Estimated by a model fitted to DFT

compound & functional & remark & work of separation (WoS) [J/m2] \\
\hline
Ta3B2(100) [P4/mbm] with a NbPd3(101) [I4/mmm] overlayer & ML-estimated r2SCAN+rVV10 & - & 5.45 \\
RuAl(110) [Pm-3m] with a Ta3AlC2(0001) [P63/mmc] overlayer & ML-estimated r2SCAN+rVV10 & - & 5.59 \\
RuIn3(101) [P42/mnm] with an Au(110) [Fm-3m] overlayer & ML-estimated r2SCAN+rVV10 & this method failed a lab check: work of separation & 2.62 \\
I41md NbAs(103) on P63mc CdSe(11-20) & ML-estimated r2SCAN+rVV10 & this method failed a lab check: work of separation & 0.68 \\
PbBrF(001) [P4/nmm] with a Tl(0001) [P63/mmc] overlayer & ML-estimated r2SCAN+rVV10 & this method failed a lab check: work of separation & 0.32 \\
GeTe(11-20) [R3m] with an InF3(10-14) [R-3c] overlayer & ML-estimated r2SCAN+rVV10 & - & 0.71 \\
Li2AgSb(110) [F-43m] with an YB2(11-20) [P6/mmm] overlayer & ML-estimated r2SCAN+rVV10 & this method failed a lab check: work of separation & 1.63 \\
TaMoN(001) [P4/nmm] with a Ta4N5(001) [I4/m] overlayer & ML-estimated r2SCAN+rVV10 & - & 1.87 \\